Machine-learned estimates follow: all values approximate what the named method would give, and none is a calculation or measurement. Some random noise has been added.

Note on substitutional N on the Si site at the boundary between Si(001) and a film of IrSn (remark: an idealized interface): segregation energy (minimum dopant energy over interface sites minus its energy within the semiconductor) with ML-predicted r2SCAN meta-GGA is about -1.06 eV.
Turning to one Al atom in place of a host Si atom in the interfacial region of Ni3Ge/Si(110) (remark: an idealized interface), the ML-predicted r2SCAN meta-GGA best-site segregation energy (interface minus semiconductor interior) amounts to -1.3 eV.
Applied to a single Li interstitial placed at the FeGe-on-Ge(110) interface (remark: an idealized interface), ML-predicted r2SCAN meta-GGA gives the segregation energy per dopant atom as -1.4 eV.
If ML-predicted r2SCAN meta-GGA is used for the Sn_Ge substitutional defect where Hf5Ge3 meets Ge(111) (remark: an idealized interface), the resulting interfacial segregation energy is about 0.0 eV.
